Machine-learning estimates, not calculations

Calculations on an interstitial Cu atom adjacent to an interstitial Li atom in monoclinic ZrO2 with ML-hybrid DFT (HSE06) yield an E_b for Cu_i[-] + Li_i[+] ⇌ (Cu_i-Li_i)[0] (positive if bound) of 0.62 eV.
With ML-predicted hybrid DFT (HSE06), we obtain for an interstitial H atom adjacent to an interstitial Li atom in cubic In2O3 an E_b for Fermi level at the host's own trapped hole's level (positive if bound) of -0.22 eV.
With estimated hybrid DFT (HSE06), we obtain for C replacing Si adjacent to Zn replacing Si in β-Si3N4 an E_b for Fermi level at the valence band maximum (positive if bound) of 1.11 eV.
Calculations on C replacing O adjacent to an interstitial Cl atom in monoclinic Ga2O3 with ML-hybrid DFT (HSE06) yield an E_b for C_O[0] + Cl_i[-] ⇌ (C_O-Cl_i)[-] (positive if bound) of 1.23 eV.
Calculations on Be replacing Ge adjacent to S replacing Si in zinc-blende Si0.5Ge0.5 (long-range-ordered alloy) with estimated hybrid DFT (HSE06) yield an E_b for Fermi level at the conduction band minimum (positive if bound) of 0.86 eV.
Calculations on As replacing Mo adjacent to an interstitial N atom in molybdenite (MoS2) [P63/mmc] with surrogate hybrid DFT (HSE06) yield an E_b for neutral defects (positive if bound) of 1.45 eV.
Calculations on an interstitial C atom adjacent to an interstitial vanadium atom in sphalerite-type CdTe with ML-estimated hybrid DFT (HSE06) yield an E_b for C_i[0] + vanadium_i[0] ⇌ (C_i-vanadium_i)[0] (positive if bound) of 0.81 eV.
With ML-hybrid DFT (HSE06), we obtain for P on Ga's site next to Zr on Ga's site in wurtzite GaN [P63mc] an E_b for Fermi level in the middle of the gap (positive if bound) of -0.74 eV.
With surrogate hybrid DFT (HSE06), we obtain for W on Hf's site next to interstitial C in HfO2 [Pca21] an E_b for W_Hf[+] + C_i[0] ⇌ (W_Hf-C_i)[+] (positive if bound) of 1.41 eV.
Calculations on C replacing O adjacent to a Si monovacancy in α-quartz SiO2 with ML-hybrid DFT (HSE06) yield an E_b for C_O[0] + V_Si[2-] ⇌ (C_O-V_Si)[2-] (positive if bound) of 5.29 eV.
Calculations on a vacancy of N next to interstitial Co in h-BN [P63/mmc] with ML-estimated hybrid DFT (HSE06) yield an E_b for V_N[-] + Co_i[0] ⇌ (V_N-Co_i)[-] (positive if bound) of 3.16 eV.
With ML-estimated hybrid DFT (HSE06), we obtain for a substitutional Sn impurity adjacent to an interstitial O atom in C [Fd-3m] an E_b for Sn_C[0] + O_i[0] + h⁺ ⇌ (Sn_C-O_i)[+] (positive if bound) of 1.04 eV.
With surrogate hybrid DFT (HSE06), we obtain for Sn replacing In adjacent to Ti replacing In in ZB InP an E_b for neutral defects (positive if bound) of -0.01 eV.
With surrogate hybrid DFT (HSE06), we obtain for interstitial Co next to interstitial Na in diamond cubic Si [Fd-3m] an E_b for Co_i[+] + Na_i[+] ⇌ (Co_i-Na_i)[2+] (positive if bound) of -0.28 eV.
Calculations on Fe replacing Hf adjacent to Mn replacing Zr in ordered Hf0.5Zr0.5O2 [Pc] (long-range-ordered alloy) with surrogate hybrid DFT (HSE06) yield an E_b for neutral defects (positive if bound) of 0.34 eV.
With estimated hybrid DFT (HSE06), we obtain for Nb replacing W adjacent to Sr replacing W in 2H-WSe2 an E_b for Fermi level at the conduction band minimum (positive if bound) of -1.12 eV.